Learned estimates of DFT results for materials that may not exist.

ML-DFT-r2SCAN run on Mn4VO5 (manganese vanadium oxide) in R-3m finished: modulus of rigidity (G) = 68 GPa
ML-DFT-r2SCAN run on CuIn3P2Te2 in P-4m2 finished: modulus of rigidity (G) = 27.2 GPa
ML-DFT-r2SCAN run on Y8Lu7IrO24 in Pbcn finished: modulus of rigidity (G) = 66 GPa
ML-r2SCAN+U run on FeBa2KGe2O8 in P-3m1 finished: modulus of rigidity (G) = 49.0 GPa
ML-r2SCAN+rVV10 run on ZnSiS3 in R-3 finished: modulus of rigidity (G) = 25.3 GPa
ML-r2SCAN+rVV10 run on HfAuIn3 intermetallic in P3m1 finished: modulus of rigidity (G) = 29.8 GPa
ML-r2SCAN+rVV10 run on La20Zn2Ga3Te10 in P-1 finished: modulus of rigidity (G) = 25.5 GPa
ML-DFT-r2SCAN run on Er4Ni3Ir in R3m finished: modulus of rigidity (G) = 32.6 GPa
ML-DFT-r2SCAN run on YHfIn2 intermetallic in P4/mmm finished: modulus of rigidity (G) = 44.8 GPa
ML-DFT-r2SCAN run on népouite (Ni3Si2O9H4) in P31m finished: modulus of rigidity (G) = 33.9 GPa
ML-DFT-PBEsol run on CaMg14Si (calcium magnesium silicide) in Amm2 finished: modulus of rigidity (G) = 17.9 GPa
ML-r2SCAN+rVV10 run on SrSb2 (strontium antimonide) in P63/mmc finished: modulus of rigidity (G) = 16.4 GPa